Estimates for ideal, clean interfaces

- Ti (10-10)/CrO2 (110) stack: estimated r2SCAN+rVV10 work of separation W_sep 6.08 J/m^2
- Pt3Te4 (0001)/ScTe (10-10) stack: estimated r2SCAN+rVV10 work of separation W_sep 0.41 J/m^2